Estimates from a network trained on simulations

When the Cu₃Au (111)–N-terminated Ti₃AlN (111) interface is calculated with ML-r2SCAN+rVV10 (remark: this method failed a lab check), the ideal work of separation is 2.83 J m⁻².
We ran ML-r2SCAN+rVV10 on Sn(100) on Pt2Si(112) (ThH2 structure) (remark: this method failed a lab check) and found that its ideal work of separation is 1.93 J m⁻².